Estimates for ideal, clean interfaces

Crystal & Functional & Remark & Work of separation [J m-2] \\
\hline
lanthanum fluoride selenide (101̄2)/Bi₂GeTe₄(0001) junction & ML-predicted r²SCAN+rVV10 & - & 0.38 \\
Ti-terminated Ti₂GaC(0001) (211 MAX structure)/titanium aluminide (101) interface & ML-predicted r²SCAN+rVV10 & this method has passed no lab check, and failed one on pairs that react & 4.03 \\
Ti₈Se₃(001)/indium fluoride (112̄0) junction & ML-predicted r²SCAN+rVV10 & this method failed a lab check: work of separation & 2.8 \\
Pnma NiGe(001) on R-3c IrF3(01-12) & ML-predicted r²SCAN+rVV10 & this method failed a lab check: work of separation & 2.26 \\
sodium telluride (110)/scandium aluminate (001) junction & ML-predicted r²SCAN+rVV10 & - & 0.92 \\
molybdenum diphosphide (010)/Ba₂HfS₄(001) junction & ML-predicted r²SCAN+rVV10 & this method failed a lab check: work of separation & 0.64 \\
aluminum(100)/titanium monoboride (101) junction & ML-predicted r²SCAN+rVV10 & - & 3.5 \\
hexagonal boron nitride (0001)/calcium chromate (100) junction & ML-predicted r²SCAN+rVV10 & - & 0.3 \\
Zr₂Se(010)/Cu₂MgSiS₄(010) junction & ML-predicted r²SCAN+rVV10 & this method failed a lab check: work of separation & 1.61 \\
rhodium monotelluride (101̄1)/nickel monoboride (111) junction & ML-predicted r²SCAN+rVV10 & - & 2.46 \\
bismuth oxyiodide (001)/rubidium auride oxide (100) junction & ML-predicted r²SCAN+rVV10 & - & 0.34 \\
lutetium monosulfide (100)/AgScSe₂(101̄4) junction & ML-predicted r²SCAN+rVV10 & this method failed a lab check: work of separation & 1.35 \\
Ba₃P₄(010)/Cu₂CdSiS₄(010) junction & ML-predicted r²SCAN+rVV10 & - & 0.69 \\
VTc(111)/Cu₃Sn(001) junction & ML-predicted r²SCAN+rVV10 & - & 3.71 \\
lead(111)/dinickel boride (110) junction & ML-predicted r²SCAN+rVV10 & - & 2.81 \\
P4/mmm FePt(001) on Fm-3m NbN(100) & ML-predicted r²SCAN+rVV10 & - & 2.93 \\
cadmium diphosphide (100)/AgScSe₂(101̄2) junction & ML-predicted r²SCAN+rVV10 & - & 0.67 \\
δ-NbN(100)/cesium fluoride (100) junction & ML-predicted r²SCAN+rVV10 & this method failed a lab check: work of separation & 0.5 \\
SrNb₄O₆(001)/Cu₂ZnGeTe₄(001) junction & ML-predicted r²SCAN+rVV10 & this method failed a lab check: work of separation & 1.46 \\
FeAl₆(111)/iron(110) junction & ML-predicted r²SCAN+rVV10 & - & 3.98 \\
yttrium diboride (112̄0)/germanium(100) junction & ML-predicted r²SCAN+rVV10 & this method failed a lab check: work of separation & 2.31 \\
tantalum hemicarbide (011̄1) (anti-CdI2 structure)/AgMg(110) interface & ML-predicted r²SCAN+rVV10 & this method has passed no lab check, and failed one on pairs that react & 2.33 \\
magnesium sulfide (100)/sodium azide (011̄2) junction & ML-predicted r²SCAN+rVV10 & - & 0.53 \\
barium zirconate (100)/magnesium silicon arsenide (101) junction & ML-predicted r²SCAN+rVV10 & - & 1.02 \\